Surrogate-model predictions for materials that may not exist (not calculations).

| formula | method | remark | εs |
|---|---|---|---|
| amorphous Zn0.43Mg0.32Sn0.25O1.25 | ML-r²SCAN | a learned potential made the glass | 12.9 |
| amorphous As5Se91S4 | ML-r²SCAN | a learned potential made the glass | 8.2 |
| amorphous Ga0.8Sn0.2Ox | ML-r²SCAN | a learned potential made the glass | 12.1 |
| amorphous Si86Cu9Al5 oxynitride with 45% N | ML-r²SCAN | a learned potential made the glass | 6.59 |
| amorphous Si48Al45La7 oxynitride with 60% N | ML-r²SCAN | a learned potential made the glass | 10.3 |
| amorphous Ni92Al8 oxynitride with 50% N | ML-r²SCAN | a learned potential made the glass | 14.9 |
| amorphous Se0.32Si0.31Ge0.19Te0.18 | ML-r²SCAN | a learned potential made the glass | 11.6 |
| amorphous Y0.37Zr0.33Zn0.3O1.51 | ML-r²SCAN | a learned potential made the glass | 19.7 |